Approximate values from a learned model for materials that may not exist:

Calculations on the (110) facet of Pb8Ti15WO40 in Cm, #8 with ML-r²SCAN yield a surface energy of 0.70 J/m².
Calculations on the (01-12) facet of LaCuTeS in P3m1, #156 with ML-r²SCAN+rVV10 yield a surface energy of 0.54 J/m².
Calculations on the (011) facet of lanthanum orthotantalate in P21/c, #14 with ML-r²SCAN+rVV10 yield a surface energy of 1.13 J/m².
Calculations on the (11-26) surface of Ba2Sr2HfZrCu6 in R-3m with ML-r²SCAN yield a surface energy of 0.68 J/m².
Calculations on the (11-26) facet of As3O4 in R-3m, #166 with ML-r²SCAN+D4 yield a surface energy of 0.09 J/m².
With ML-r²SCAN+rVV10, we obtain for the (101) facet of SrPdSn6 in Amm2, #38 a surface energy of 0.69 J/m².
With ML-r²SCAN, we obtain for the (100) facet of Fe15Pd44C in P4/m, #83 a surface energy of 1.91 J/m².
With ML-r²SCAN+rVV10, we obtain for the (111) facet of La2O in Pn-3m, #224 a surface energy of 0.90 J/m².